## AlN(000-1) contacted by ZrSi
ML-r²SCAN with HSE06 band edges results
remark: this method failed a lab check
electron barrier height: 2.18 eV

## IrGa on diamond(001)
ML-r²SCAN with HSE06 band edges results
remark: this method failed a lab check
electron barrier height: 4.68 eV

## SiGe(110) contacted by Mg3La
ML-r²SCAN with HSE06 band edges results
remark: this method failed a lab check
electron barrier height: 0.62 eV

## InAlAs2(110) contacted by MoN
ML-r²SCAN with HSE06 band edges results
remark: this method failed a lab check
electron barrier height: 0.54 eV

## AlGaN2(0001) contacted by LuSi
ML-r²SCAN with HSE06 band edges results
remark: this method failed a lab check
electron barrier height: 0.95 eV

## PdGe on diamond(001)
ML-r²SCAN with HSE06 band edges results
remark: this method failed a lab check
electron barrier height: 4.56 eV

## GaAs(110) contacted by ScB12
ML-r²SCAN with HSE06 band edges results
remark: this method failed a lab check
electron barrier height: 0.37 eV

## 6H-SiC(000-1) contacted by YAu
ML-r²SCAN with HSE06 band edges results
remark: this method failed a lab check
electron barrier height: 1.56 eV

## ScB12 on GaN(0001)
ML-r²SCAN with HSE06 band edges results
remark: this method failed a lab check
electron barrier height: 1.28 eV

## c-BN(001) contacted by Mo3Ge
ML-r²SCAN with HSE06 band edges results
remark: this method failed a lab check
electron barrier height: 3.41 eV

## O-terminated diamond(001) contacted by ZrRuSi
ML-r²SCAN with HSE06 band edges results
remark: this method failed a lab check
electron barrier height: 3.58 eV

## Mo2S3 on AlN(0001)
ML-r²SCAN with HSE06 band edges results
remark: this method failed a lab check
electron barrier height: 1.93 eV

## GaN(0001) contacted by NbO
ML-r²SCAN with HSE06 band edges results
remark: this method failed a lab check
electron barrier height: 0.21 eV

## Pt3Si on β-Ga2O3(-201)
ML-r²SCAN with HSE06 band edges results
remark: this method failed a lab check
electron barrier height: 0.47 eV

## Ge(001) contacted by PtSi
ML-r²SCAN with HSE06 band edges results
remark: this method failed a lab check
electron barrier height: 0.65 eV

## AuSb2 on 3C-SiC(110)
ML-r²SCAN with HSE06 band edges results
remark: this method failed a lab check
electron barrier height: 0.52 eV

## 4H-SiC(0001) contacted by Mn5Si3
ML-r²SCAN with HSE06 band edges results
remark: this method failed a lab check
electron barrier height: 1.23 eV

## H-terminated diamond(001) contacted by ZrRu2
ML-r²SCAN with HSE06 band edges results
remark: this method failed a lab check
electron barrier height: 3.66 eV

## NbIr on diamond(110)
ML-r²SCAN with HSE06 band edges results
remark: this method failed a lab check
electron barrier height: 4.31 eV

## 4H-SiC(0001) contacted by TiZn2
ML-r²SCAN with HSE06 band edges results
remark: this method failed a lab check
electron barrier height: 0.98 eV

## MoRh3 on InGaP2(110)
ML-r²SCAN with HSE06 band edges results
remark: this method failed a lab check
electron barrier height: 0.83 eV

## GaAs(001) contacted by TiNi3
ML-r²SCAN with HSE06 band edges results
remark: this method failed a lab check
electron barrier height: 0.62 eV

## AlGaN2(10-10) contacted by W2B
ML-r²SCAN with HSE06 band edges results
remark: this method failed a lab check
electron barrier height: 1.55 eV

## Si(001) contacted by HfN
ML-r²SCAN with HSE06 band edges results
remark: this method failed a lab check
electron barrier height: 0.49 eV